Rough figures, taken from calculations and perturbed at random.

Next is As_Ga-Cu_Ga in cubic gallium(III) arsenide, where approximate r2SCAN meta-GGA puts the (+/0) CTL above the VBM at about 0.41 eV.
Going by approximate PBE0, the (4−/6−) CTL above the VBM for F_O-P_Si in hafnium orthosilicate (I41/amd, no. 141) (remark: some electrons of F_O–P_Si(-6) may be the host's own; F_O–P_Si(-6) may not be converged; the host may rearrange around F_O–P_Si(-6)) should be about 7.32 eV.
The approximate HSE06 hybrid DFT (2+/+) CTL above the VBM for La_Zr-Y_Zr in monoclinic zirconium oxide (P21/c, no. 14) (remark: the host may rearrange around La_Zr–Y_Zr(+2); the host may rearrange around La_Zr–Y_Zr(+1)) is about 0.28 eV.
Next is C_O-La_Hf in hafnium zirconate (Pc, no. 7, an ordered alloy), where approximate PBE0 puts the (−/3−) CTL above the VBM at 3.4 eV.
When O_F-H_i in cubic calcium difluoride is treated with approximate r2SCAN meta-GGA, the (0/2−) CTL above the VBM is 6.27 eV.
For reference, the approximate r2SCAN meta-GGA (0/2−) CTL above the VBM for Ge_Si-Ge_Si in α-quartz silicon dioxide (P3221, no. 154) (remark: Ge_Si–Ge_Si(-2) has rearranged away from the named sites; some electrons of Ge_Si–Ge_Si(-2) may be the host's own; the host may rearrange around Ge_Si–Ge_Si(-2)) is 6.01 eV.
With exchange and correlation described by approximate PBE0, the (0/−) CTL above the VBM for Mg on Sc's site next to N on O's site in cubic Sc2O3 (Ia-3) is 2.26 eV.
Going by approximate HSE06 hybrid DFT, the (0/2−) CTL above the VBM for Sr_Hf-Ti_Hf in monoclinic hafnium dioxide (remark: the host may rearrange around Sr_Hf–Ti_Hf(0)) should be 1.34 eV.
System: Be on Ga's site next to interstitial H in zinc-blende GaSb (F-43m) (remark: at or just beyond a band edge in HSE06); functional: approximate HSE06 hybrid DFT; (0/2−) CTL above the VBM: about 1.2 eV.
Entry for S_O-Zn_Ga in monoclinic gallia (remark: S_O–Zn_Ga(+5) can rearrange into a lower defect; S_O–Zn_Ga(+5) has rearranged away from the named sites; S_O–Zn_Ga(+5) may not be converged; the host may rearrange around S_O–Zn_Ga(+5)): approximate PBE0 (5+/3+) CTL above the VBM = about 1.7 eV.
Property: (−/2−) CTL above the VBM; system: N on O's site next to N on O's site in rutile GeO2 (P42/mnm); approximate PBE0 value: 2.79 eV.
Our approximate PBE0 estimate of the (−/2−) CTL above the VBM for Mg on B's site next to a vacancy of B in BN (F-43m) (remark: Mg_B–v_B can rearrange into a lower defect) is about 3.18 eV.
Within approximate HSE06 hybrid DFT, the (+/0) CTL above the VBM for O on C's site next to a vacancy of C in C (Fd-3m) comes to about 2.2 eV.
Here the (0/−) CTL above the VBM for Si vacancy in ZrSiO4 (I41/amd) (remark: v_Si(0) can rearrange into a lower defect; the host may rearrange around v_Si(0); the host may rearrange around v_Si(-1); v_Si can rearrange into a lower defect) is given by approximate r2SCAN meta-GGA as 1.3 eV.
With the approximate HSE06 hybrid DFT functional, the (+/2−) CTL above the VBM for V_O-V_Si in zircon-type ZrSiO4 (remark: the host may rearrange around v_O–v_Si(+1); v_O–v_Si can rearrange into a lower defect) works out to 2.6 eV.
What does approximate HSE06 hybrid DFT give for the (5+/4+) CTL above the VBM of N_O-Si_Hf in zircon-type hafnium orthosilicate (remark: N_O–Si_Hf(+5) may not be converged; N_O–Si_Hf(+4) may not be converged)? 1.20 eV.
According to approximate PBE0, the (4+/2+) CTL above the VBM for C_O-C_O in α-aluminium oxide (remark: C_O–C_O(+4) may not be converged; the host may rearrange around C_O–C_O(+4); a level of C_O–C_O may be missing) equals about 1.9 eV.
Applied to Sn on Ga's site next to a vacancy of Ga in zinc-blende GaAs (F-43m) (remark: Sn_Ga–v_Ga can rearrange into a lower defect), approximate HSE06 hybrid DFT gives the (−/2−) CTL above the VBM as about 0.4 eV.
